Estimated by a model fitted to DFT

monoclinic HfO2 in P21/c, complex of Si occupying one Hf site and one B atom in place of a host Hf atom at nearest-neighbour separation by surrogate HSE06 (remark: shallow levels aren't counted) => charge transition level (-3/-4) below the conduction band minimum 0.13 eV
monoclinic ZrO2, O interstitial as a nearest neighbour of the C-on-Zr substitution by surrogate HSE06 => defect-pair binding energy for C_Zr(0) + O_i(0) → C_Zr–O_i(0) 0.8 eV
4H-SiC in P63mc, Al on Si's site next to Pd on C's site by surrogate HSE06 (remark: shallow levels aren't counted) => 0/-1 thermodynamic level (from VBM) 1.97 eV
alpha-Ge, complex of Pd on the Ge sublattice and the Mn interstitial at nearest-neighbour separation by surrogate HSE06 => binding energy (positive if they attract) (between neutral defects) 1.57 eV
c-BN, Zr on B's site next to a vacancy of N by ML-predicted HSE06 => neutral complex dissociation energy 5.55 eV
GeO2 in P42/mnm, Ga interstitial carrying total charge +3, rutile by ML-estimated HSE06 => migration barrier 0.27 eV
diamond (C), Be atom at an interstitial site beside P in place of one C atom by surrogate HSE06 (remark: shallow levels aren't counted) => transition level below conduction band (0/-1) 0.19 eV
AlN in P63mc, Re on interstitial sites carrying total charge +3, wurtzite by ML-predicted HSE06 => diffusion barrier 2.37 eV
bulk 2H-WS2, Ta replacing a W atom beside substitutional Sr on the W sublattice by surrogate HSE06 (remark: shallow levels aren't counted) => transition level above valence band (-2/-3) 1.37 eV
2H-MoS2, vanadium interstitial defect complexed with a Ta-on-Mo substitution by ML-HSE06 hybrid DFT => binding energy (positive if they attract) (Ta_Mo(-1) + vanadium_i(+1) → Ta_Mo–vanadium_i(0)) 0.59 eV
alpha-Al2O3 in R-3c, nearest-neighbour pair of a vacancy left by a missing Al atom and the Sn-on-Al substitution by estimated HSE06 (remark: shallow levels aren't counted) => transition level above valence band (0/-1) 1.39 eV
alpha-quartz SiO2 in P3221, Cr interstitial beside a Sn_Si substitution by ML-predicted HSE06 (remark: shallow levels aren't counted) => -1/-2 level below the conduction band minimum 0.3 eV
zinc-blende InP, nearest-neighbor pair of a carbon atom at an interstitial site and a Mo_In substitution by ML-predicted HSE06 => binding energy (positive if they attract) (Mo_In(0) + C_i(-1) → Mo_In–C_i(-1)) 1.3 eV
silicon, interstitial Re [-1] by ML-estimated HSE06 => migration barrier 1.29 eV
rutile SnO2, complex of substitutional B on the Sn sublattice and substitutional Fe on the Sn sublattice by estimated HSE06 (remark: shallow levels aren't counted) => (+2/+1) level measured from the valence band maximum 0.22 eV
TiO2 in I41/amd, Cr interstitial [+4], anatase by ML-predicted r2SCAN => long-range migration barrier 1.26 eV
LaAlO3, Ge on interstitial sites in charge state +2, rhombohedral by surrogate HSE06 => diffusion barrier 1.62 eV
crystalline InGaZnO4, with Ga and Zn ordered in rows, Na_Zn-Zr_In complex by ML-estimated HSE06 (remark: shallow levels aren't counted) => +1/0 thermodynamic level (from VBM) 0.15 eV
YF3 in Pnma, interstitial W diffusion, orthorhombic, charge +4 by surrogate r2SCAN => energy barrier for diffusion (excluding formation) 2.08 eV
HfZrO4 in Pc, vacancy on the O sublattice and the N_i defect side by side, an ordered alloy by ML-HSE06 (remark: shallow levels aren't counted) => energy of the 0/-1 transition above the valence band top 4.36 eV
cuprite Cu2O, Ru_i [+1] by surrogate r2SCAN => migration barrier 1.01 eV
bixbyite In2O3, nearest-neighbor pair of scandium at an indium site and substitutional magnesium on the indium sublattice by ML-HSE06 => binding energy for E_F pinned at the host's own trapped hole's level 0.23 eV
2H-WSe2, substitutional bromine on the selenium sublattice paired with sulfur in place of one selenium atom by ML-predicted HSE06 => pair binding energy at total charge +1 0.02 eV
wurtzite ZnO, Y_Zn-C_i complex by ML-HSE06 (remark: shallow levels aren't counted) => transition level above valence band (+3/+2) 0.43 eV
ZnTe in F-43m, Si_i [0], zinc-blende by ML-predicted HSE06 => kinetic barrier to long-range diffusion 0.56 eV
HfSiO4 in I41/amd, Cl on O's site next to Na on Si's site by estimated HSE06 => energy lowering upon pairing, Cl_O(+1) + Na_Si(-3) → Cl_O–Na_Si(-2) 2.27 eV
ZnS in F-43m, Nb(Zn) diffusing via V(Zn) in the -2 charge state, zinc-blende by ML-predicted HSE06 => migration barrier 1.74 eV
fluorite-type CoSi2, Co-site Sc with an adjacent Co vacancy by surrogate r2SCAN => migration barrier 2.73 eV
rock-salt MgO, 1NN complex of the V_O defect with a vacancy left by a missing O atom by ML-predicted HSE06 => binding energy in the neutral charge state 0.1 eV
β-Ga2O3, strontium replacing a gallium atom paired with an extra, interstitial sodium atom by surrogate HSE06 => binding energy evaluated at the conduction band's bottom 0.6 eV
wurtzite GaN, interstitial Ga beside a Be_i interstitial by estimated HSE06 => neutral complex dissociation energy 0.7 eV
bixbyite Y2O3, Cd_Y bound to a nearest-neighbour Y vacancy with charge -4 by surrogate r2SCAN => migration barrier 2.42 eV